Approximate values: calculated results with some random noise added.

For the 2D heterostructure antimony telluride/platinum dioxide, the conduction band offset E_c(Sb2Te3) − E_c(PtO2) at the approximate r2SCAN+rVV10 with HSE06 band edges level of theory is about 0.26 eV.
In this work, the conduction band offset E_c(SnO) − E_c(BiBrTe) for the 2D heterostructure tin monoxide/BiBrTe at the approximate r2SCAN+rVV10 with HSE06 band edges level is 2.08 eV.
System: the 2D heterostructure phosphorene/platinum dioxide; functional: approximate r2SCAN+rVV10 with HSE06 band edges; conduction band offset E_c(phosphorene) − E_c(PtO2): about 0.67 eV.
Here the conduction band offset E_c(BiOCl) − E_c(GaS) for the 2D heterostructure bismuth oxychloride/gallium(II) sulfide is given by approximate r2SCAN+rVV10 with HSE06 band edges as -0.80 eV.
For a system consisting of the 2D heterostructure tungsten sulfoselenide/antimony telluride, the approximate r2SCAN+rVV10 with HSE06 band edges conduction band offset E_c(WSeS) − E_c(Sb2Te3) is 0.3 eV.
For a system consisting of the 2D heterostructure platinum ditelluride/MoSeTe, the approximate r2SCAN+rVV10 with HSE06 band edges conduction band offset E_c(PtTe2) − E_c(MoSeTe) is about -0.49 eV.
The approximate r2SCAN+rVV10 with HSE06 band edges functional places the conduction band offset E_c(WSi2N4) − E_c(Mo0.5W0.5Se2) for the 2D heterostructure WSi2N4/Mo0.5W0.5Se2 at about 1.08 eV.
Next is the 2D heterostructure PtTeS/tellurium dioxide, where approximate r2SCAN+rVV10 with HSE06 band edges puts the conduction band offset E_c(PtTeS) − E_c(TeO2) at about -2.24 eV.
Property: conduction band offset E_c(PbFI) − E_c(SnSe2); system: the 2D heterostructure PbFI/tin diselenide; approximate r2SCAN+rVV10 with HSE06 band edges value: 1.15 eV.
With approximate r2SCAN+rVV10 with HSE06 band edges, the conduction band offset E_c(Sb2Te3) − E_c(MgPSe3) for the 2D heterostructure antimony telluride/MgPSe3 is -1.37 eV.
The conduction band offset E_c(WSSe) − E_c(MoSe2) obtained with approximate r2SCAN+rVV10 with HSE06 band edges for WSSe on MoSe2 is 0.2 eV.
Approximate r2SCAN+rVV10 with HSE06 band edges conduction band offset E_c(MoSTe) − E_c(Mo0.25W0.75S2) for the 2D heterostructure MoSTe/Mo0.25W0.75S2: 0.7 eV.
For reference, the approximate r2SCAN+rVV10 with HSE06 band edges conduction band offset E_c(HfNI) − E_c(HfSSe) for HfNI on HfSSe is about 0.79 eV.
For the 2D heterostructure copper tungsten sulfide/hafnium triselenide, the conduction band offset E_c(Cu2WS4) − E_c(HfSe3) expected from approximate r2SCAN+rVV10 with HSE06 band edges is 0.85 eV.
The approximate r2SCAN+rVV10 with HSE06 band edges value of the conduction band offset E_c(BiTeBr) − E_c(phosphorene) for the 2D heterostructure bismuth tellurobromide/phosphorene (remark: unreliable, as it has next to no gap) is about -1.71 eV.
